Compound	Space group	Method	E_f [eV/atom]
RhIr4Ga5	P4/mmm	ML-r2SCAN	-0.49
Sr3SiO4Br2	P-1	ML-r²SCAN+rVV10	-3.10
Ca2Pd5As2	P4/mmm	ML-r2SCAN	-0.75
CaMgBr4	I41/a	ML-r2SCAN	-1.95
DyTiO3F	C2/m	ML-HSE06	-3.63
Sr2Pt3TlBi4	P-4m2	ML-r2SCAN	-0.54
AgCu3Mn4O12	Im-3	ML-r²SCAN+U	-1.36
Fe17Cu7IrPt49	P2/m	ML-r2SCAN	-0.24
Cu2PbGeSe4	I222	ML-r²SCAN+rVV10	-0.31
SrAu2SnSeS3	P1	ML-r²SCAN+rVV10	-0.81
Hf3Si4AsBi	Pmmn	ML-r2SCAN	-0.58
Na2IrO3	P21/c	ML-r²SCAN+rVV10	-1.40